However they are worded, all statements below give machine-learned estimates of the named method's results, not calculations or measurements. Some random noise has been added.

Property: E$_{b}$ (energy released on pairing) for neutral defects; system: the complex formed by a substitutional C dopant and a substitutional N dopant in diamond-cubic germanium (Fd-3m); ML-DFT-HSE06 value: 0.4 eV.
For reference, the ML-DFT-HSE06 interstitial trapping energy for one B atom in an interstitial position trapped by the Mg2V cluster in diamond cubic Si (Fd-3m) (remark: all defects neutral) is 3.3 eV.
In this work, the E_bind for neutral pair from neutral constituents (positive = bound) for a Co–F defect pair (Co_{Ge}–F_{Ge}) in zinc-blende SiGe (ordered alloy structure) at the ML-DFT-HSE06 level is 1.60 eV.
Method: ML-DFT-HSE06; property: binding energy (neutral pair from neutral constituents, > 0 is attractive); structure: interstitial Pt next to interstitial Ta in zinc-blende SiGe (F-43m, an ordered alloy); value: 0.6 eV.
For reference, the ML-DFT-HSE06 pair binding energy (neutral pair from neutral constituents, energy released on pairing) for a complex of a Pt interstitial defect and a W interstitial defect in zinc-blende SiGe (ordered mixed crystal) is 1.0 eV.
The entry for the defect in α-germanium made by adding one Pt atom in an interstitial position to a single SV defect records the ML-DFT-HSE06 sequential binding energy (energy with which the preformed neutral cluster holds one further neutral interstitial) as 3.4 eV.
